Predictions of a model fitted to DFT (not calculations):

ML-r2SCAN+U run on Mn12Ge4ClO16F7 (Pnma, no. 62), (010)-oriented surface, from the bulk band edges finished: ionisation energy = 5.51 eV